This document contains no calculations or measurements, only machine-learned estimates of what each named method would give. Some random noise has been added.

The ML-estimated HSE06 result for the binding energy of the added interstitial of W at an interstitial site bound to a cluster of three Te substituted next to a vacancy in germanium (remark: all defects neutral) is 1.5 eV.
What does ML-estimated HSE06 give for the binding energy (cost of moving the two defects far apart, all species neutral) of one Au atom in an interstitial position and Co substituting for Ge on neighbouring sites in SiGe, ordered as zinc blende (the real alloy is random)? about 1.2 eV.
For the pair binding strength (energy by which the neutral pair lies below its separate neutral constituents) for an extra Nb atom between lattice sites adjacent to an interstitial Co atom in silicon, the ML-estimated HSE06 value is about 1.3 eV.
For reference, the ML-estimated HSE06 interstitial binding energy (relative to the existing neutral cluster and a distant neutral interstitial, positive if bound) for a dopant-vacancy complex of composition Zn4V in Ge (Fd-3m) with interstitial N attached is about 3.6 eV.
If ML-estimated HSE06 is used for a substitutional Cl atom directly beside the Ta interstitial in Ge, the resulting pair binding energy (neutral charge states, negative if unbound) is 2.1 eV.
